Estimates for ideal, clean interfaces

formula; functional; remark; work of separation [J/m²]
orthorhombic ZrGe2(010) grown on B2 YAg(100); ML-estimated r2SCAN+rVV10; -; 3.3
orthorhombic Cu2GeTe3(010) grown on orthorhombic ThSe2(101); ML-estimated r2SCAN+rVV10; this method failed a lab check: work of separation; 0.5